A fitted model's guesses for possibly hypothetical materials (not calculations).

orthorhombic RbLiSiF6 in P2_12_12; ML-r²SCAN; ΔH_f: -3.44 eV/atom
a-Fe76Ta6P18 (at.%); ML-r²SCAN (remark: a learned potential made the glass; the modulus is about 15% above a fully relaxed glass's); elastic modulus: 150 GPa